Machine-learning estimates, not calculations

With estimated r²SCAN+rVV10, we obtain for ScVO4(110) (I41/amd) on top of AlN(10-10) (P63mc) a work of separation of 2.05 J/m².
With estimated r²SCAN+rVV10, we obtain for Li(110) bonded to RuB2(210) (remark: this method has passed no lab check, and failed one on pairs that react) a work of separation of 2.7 J/m².
With estimated r²SCAN+rVV10, we obtain for P21/c Co2Al9(101) on P63/mmc CaIn2P2(0001) (remark: this method failed a lab check: work of separation) a work of separation of 1.83 J/m².
With estimated r²SCAN+rVV10, we obtain for Im-3m Cr(100) on Pm-3m LaCd(111) a work of separation of 1.96 J/m².
Calculations on TiSi(210) (Pnma) on top of SiO2(001) (I-42d) with estimated r²SCAN+rVV10 (remark: this method failed a lab check: work of separation) yield a work of separation of 2.03 J/m².
Calculations on V2GaC(0001) (P63/mmc) on top of ZnGa2S4(100) (I-4) with estimated r²SCAN+rVV10 (remark: this method failed a lab check: work of separation) yield a work of separation of 2.71 J/m².
Calculations on Rb2Te(110) (Fm-3m) on top of ZnCN2(110) (I-42d) with estimated r²SCAN+rVV10 yield a work of separation of 0.62 J/m².
With estimated r²SCAN+rVV10, we obtain for RhTe(10-11) (P63/mmc) on top of Cu3Al(100) (Pmmn) a work of separation of 2.09 J/m².